| formula | symmetry | functional | predicted band gap [eV] |
|---|---|---|---|
| Ti2TaSe6 | P-31m, #162 | ML-r2SCAN meta-GGA | 0.00 |